Formula; Space group; Case; Theory; Remark; Result
CsFeSi2O6; P1; neutral O vacancy, O-rich; ML-r2SCAN+U; -; ΔE_f 4.3 eV
Lu3Y5O12; P1; -; ML-r²SCAN; -; modulus of rigidity (G) 69 GPa
Nb5Ag; Cmmm; -; ML-r²SCAN; -; predicted band gap 0.0 eV
CH4O2N2; P212121; -; ML-r2SCAN+rVV10; -; valence-band hole effective mass 5 mₑ
SbZnCu; P-3m1; -; ML-GGA-PBEsol; -; modulus of rigidity (G) 22 GPa
Hf2IrTe2; R-3m; -; ML-r²SCAN; -; predicted band gap 0.0 eV
amorphous Si64Fe30Zn6 oxide; -; -; ML-r²SCAN; a learned potential made the glass; ε_s 5.7
YCr4Fe9Ge6; Fd-3m; (110)-oriented surface; ML-r²SCAN; -; E_vac − E_F 4.0 eV
amorphous Al57Ni22Zr21 at 1.640 g/cm³; -; -; ML-r2SCAN+rVV10; a learned potential made the glass; Young's modulus of elasticity 103 GPa
SrSb2O6(10-11) with a 1T'-MoTe2(001) overlayer; -; -; ML-r2SCAN+rVV10; this method failed a lab check; interfacial work of separation 0.3 J/m^2
RbTi2Cl6; C2/m; (001) surface, from the bulk band edges; ML-r2SCAN+U; -; ionization potential (IP) 3.1 eV
zircon-type titanium orthosilicate; -; oxygen vacancy defect; ML-HSE; further charges may be stable; (−/0) CTL above the VBM 4.1 eV
BaCaMgIn6O12; P-1; -; ML-r²SCAN; -; effective mass of electrons 0.3 mₑ
C6H4CdN4S2; P21/m; -; ML-r2SCAN+rVV10; -; K_0 15 GPa
InSe monolayer in contact with PdBi2; -; -; ML-r2SCAN+rVV10 with HSE06 band edges; this method failed a lab check; n-type SBH 0.1 eV
amorphous Ge71Y19Si10 oxide; -; -; ML-r²SCAN; a learned potential made the glass; ε_s 9